Rough figures, taken from calculations and perturbed at random.

In the approximate HSE06 + spin-orbit coupling description of a-Ti0.50(Si,Ge)0.50/Si0.5Ge0.5 (contact sample 22, dopant: Sb on Ge, plane 4, site 3, NN: 2 Ge, 2 Si), the electron barrier height shift is -0.78 eV.
Property: hole Schottky barrier; system: Y3Si5 on InAlP2(110) (remark: this method failed a lab check: a barrier's change between two contacts on one III–V crystal; this method failed a lab check: a barrier's change between two nitrides or other such compounds on Si or Ge); approximate r2SCAN with HSE06 band edges value: about 1.2 eV.
Next is single-layer Bi2Te3 supported on Bi(0001), where approximate r2SCAN+rVV10 puts the work of adhesion W_adh for rigid separation at about 0.29 J m-2.
Note on a pair made of a substitutional nitrogen impurity at the oxygen site and a substitutional aluminum impurity at the silicon site in α-quartz SiO2 (No. 154): acceptor level (0/-) above E_v with approximate HSE is about 3.3 eV.
With the approximate PBE0 functional, the pair binding energy for (Al_Hf-Ti_Hf)[2-] from Al_Hf[-] + Ti_Hf[-] (positive if bound) for a pair made of a substitutional titanium impurity at the hafnium site and a substitutional aluminum impurity at the hafnium site in o-HfO2 (No. 29) works out to about -0.2 eV.
